## BiMgF₆ (P-1, No. 2)
ML-DFT (r2SCAN) results
mean electron effective mass: 2.19 m_e

## PbZn₂Sr₄F₁₄ (P2₁/m, No. 11)
ML-DFT (r2SCAN) results
mean electron effective mass: 1.25 m_e